Approximate values from a learned model for known or invented materials (not first-principles results).

[ML-r²SCAN+rVV10] P-3m1 CaZn2P2(0001) on Fm-3m CaTe(100) (remark: this method failed a lab check): work of separation = 0.59 J/m²
[an ML model of a dielectric-dependent hybrid + spin-orbit coupling] Sr0.5Ca0.5TiO3/PbSnO3 on BaTiO3(001) (remark: this method failed a lab check): electron barrier from the first layer into the second = -0.01 eV
[ML-r²SCAN with HSE06 band edges] interface between ZrGa₂ and InGaP₂(001) (remark: this method failed a lab check): electron barrier = 0.73 eV
[ML-r²SCAN+rVV10] amorphous Sb7Se59S34 (remark: a learned potential made the glass): Young's modulus = 11.5 GPa
[ML-r²SCAN, quasi-harmonic to first order] MgRuSb (Pnma): mean linear thermal expansion at 300 K by r2SCAN = 11.1 10⁻⁶/K
[ML-r²SCAN on a learned potential's paths] YO (No. 189), O vacancy diffusion, path: the easiest: migration barrier = 2.31 eV
[an ML model of a learned potential] amorphous Al₅As₇₄Te₂₁: density = 4.86 g/cm³
[ML-r²SCAN] Ni₅PdGa₂ (No. 55): plasma frequency = 3.68 eV
[ML-r²SCAN] HfSiO₄ covered by SiTl (remark: a learned potential made the glass): unrelaxed work of separation = 0.44 J/m²
[ML-r²SCAN+rVV10] C19H16F4O (P-1): electron effective mass = 7.3 m_e
[ML-HSE] ZnMo4Se8 (F-43m): estimated band gap = 1.09 eV
[ML-r²SCAN, from the Fermi surface] HfZn₉Ge₉Au₁₄ (No. 87): mean plasma frequency = 4.19 eV